Within ML-r2SCAN, TmCuW [P6_3/mmc] is found to have a universal anisotropy of 0.30.